Note: every value here is a machine-learned estimate of the named method's result; none was calculated or measured. Some random noise has been added.

In the case of an extra Nb atom between lattice sites in the interfacial region of PdGa/Si(111) (remark: an idealized interface), the segregation energy (dopant energy at the best interface site minus that inside the semiconductor) from ML-estimated r2SCAN is -1.6 eV.
[ML-estimated r2SCAN] The bulk-to-interface segregation energy for interstitial B sitting between the Lu film and the Si(110) surface (remark: an idealized interface) is about -3.3 eV.
The segregation energy (minimum dopant energy over interface sites minus its energy within the semiconductor) for the N-on-Si substitution at the amorphous Ga2O3/Si(001) interface (remark: an idealized interface; a learned potential made the glass), according to ML-estimated r2SCAN, is -1.6 eV.
If ML-estimated r2SCAN is used for one In atom in place of a host Si atom in the interfacial region of TaB2 (AlB2 type)/Si(111) (remark: an idealized interface), the resulting interface segregation energy (lowest-energy interface site minus semiconductor bulk site) is -1.2 eV.
The minimum segregation energy (interface minus semiconductor interior, at the most favourable site) for one Mg atom in place of a host Si atom at the boundary between Si(110) and a film of PtGe2 (remark: an idealized interface), according to ML-estimated r2SCAN, is about -3.0 eV.
Note that the ML-estimated r2SCAN interfacial dopant segregation energy for one Ag atom in an interstitial position at the Si(111) face beneath a layer of Lu (hcp) (remark: an idealized interface) is -3.02 eV.
If you need the bulk-to-interface transfer energy (dopant energy at the best interface site minus that in the semiconductor) for a single Hf interstitial at the plane of contact between Sn and Si(111) (remark: an idealized interface), ML-estimated r2SCAN gives about -1.9 eV.
Estimated best-site segregation energy for interstitial F at the plane of contact between ScRh3 and Si(001) (remark: an idealized interface) (ML-estimated r2SCAN): about -1.3 eV.
ML-estimated r2SCAN predicts the bulk-to-interface transfer energy (dopant energy at the best interface site minus that in the semiconductor) for an interstitial Mn atom at an interface site in the VSi2 (CrSi2 type)/Ge(111) stack (remark: an idealized interface) to be about -3.4 eV.
The segregation energy (energy change on moving the dopant from inside the semiconductor to its most stable interface site) obtained with ML-estimated r2SCAN for a single Na interstitial placed at the amorphous Lu0.8Nb0.2O1.7-on-Ge(001) interface (remark: an idealized interface; a learned potential made the glass) is -3.0 eV.
The table lists the ML-estimated r2SCAN segregation energy for Al on the Si sublattice at the junction of WSi2 and Si(001) (remark: an idealized interface) as -1.10 eV.
In the case of interstitial H at an interface site in the Pt2Si/Si(110) stack (remark: an idealized interface), the segregation energy (minimum dopant energy over interface sites minus its energy within the semiconductor) from ML-estimated r2SCAN is about -0.5 eV.
For Be occupying one Si site at the MoB/SiGe(001) interface (remark: an idealized interface), the ML-estimated r2SCAN solute segregation energy (energy with the dopant at its preferred interface site less that with it in the semiconductor) is -1.47 eV.
Our ML-estimated r2SCAN estimate of the segregation energy (negative when the best interface site is more stable than a site inside the semiconductor) for Pd at an interstitial site at an interface site in the amorphous TaYO4/Si(001) stack (remark: an idealized interface; a learned potential made the glass) is -0.9 eV.
